C2/c Y2MoO6(010) on R-3m Sb2Te3(0001)
functional: ML-r2SCAN+rVV10 with HSE06 band edges
valence-band offset (Y$_{2}$MoO$_{6}$ minus Sb$_{2}$Te$_{3}$): -2.8 eV

cubic Si(100) covered by orthorhombic GeSe(100), lattice match 2
functional: ML-r2SCAN+rVV10 with HSE06 band edges
valence-band offset (GeSe minus Si): -0.1 eV

trigonal Pd$_{3}$P$_{2}$S$_{8}$(0001) covered by cubic BaF$_{2}$(110)
functional: ML-r2SCAN+rVV10 with HSE06 band edges
valence-band offset (BaF$_{2}$ minus Pd$_{3}$P$_{2}$S$_{8}$): -1.3 eV

P-4m2 InGaP2(112) [zincblende (110)] on I-4 ZnGa2Te4(100)
functional: ML-r2SCAN+rVV10 with HSE06 band edges
valence-band offset (InGaP$_{2}$ minus ZnGa$_{2}$Te$_{4}$): 0.1 eV